Approximate values from a learned model for possibly hypothetical materials.

According to ML-r2SCAN+rVV10, C8H6ClHfZr3 [P43, no. 78] has a formation energy from the elements of -0.48 eV/atom.

At the ML-r²SCAN level, Sn7SbTe6 [R3m] shows a formation energy from the elements of -0.20 eV/atom.

At the ML-r²SCAN level, Li6Te2S [I4/mmm, no. 139] shows a formation energy from the elements of -1.25 eV/atom.

According to ML-r2SCAN+rVV10, C6H7IO3 [P212121] has a formation energy from the elements of -0.32 eV/atom.